Surrogate-model predictions for materials that may not exist (not calculations).

At the ML-r2SCAN with HSE06 band edges level, a Rh_Li center in Li8Ta2O9 in P-1 (remark: further charges may be stable) shows a (0/+) CTL above the VBM of 3.6 eV. At the ML-HSE06 level, a Cs_Ra center in Ra3W2O9 in R-3c (remark: further charges may be stable) shows a (0/+) CTL above the VBM of 0.6 eV.